Estimates, from a fitted model

Columns: ML-estimated band gap energy [electron volts]; ML-estimated modulus of rigidity [GPa]
TlCd₂InSe₄: 1.6 14.1
Sb₂Se₁.₅₉S₁.₄₁: 1.3 15.3
Nd₁₀Se₁₃.₄₄S₀.₅₆O: 2.0 31.9
Mg4.9Ba0.1TaBi3O12: 3.3 51
CuIn₀.₈Ga₀.₂O₂: 2.3 45.5
Zn₀.₇₆Mn₀.₂₄S [F4̄3m, no. 216]: 3.4 27.8
CrSBr0.25Cl0.75 [Pmmn]: 1.5 18.8
Na₂BiO₃: 1.9 35.2
Cu₁.₉₅Bi₀.₀₅O: 2.2 10.0
CoH₁₂C₈S₄: 2.7 5.3
Co₁.₂Fe₀.₈GeO₄: 2.7 61
SrMg₂YN₃: 2.6 74
KB₄.₅₃₆Ga₁.₁₃₄: 1.6 84
Cu1.56Ni0.44O: 2.3 17.8
AgTi₁.₈₈V₀.₁₂BiO₆: 2.7 56
P₅IO₇: 4.2 11.6
PrYbS3: 1.7 35.3
FeSb2S: 0.33 51
Cs3Bi1.69Sb0.31Br9: 2.5 7.2
Cd₃As₀.₉₆Sb₁.₀₄: 0.05 17.1
TlGe₂GaSe₆: 2.0 14.6
AsMoIO₄: 1.7 15.6
ordered SrTe₀.₅Se₀.₅ [P4/nmm, no. 129]: 3.6 25.2
Sb1.97Cu0.03S3: 1.6 15.6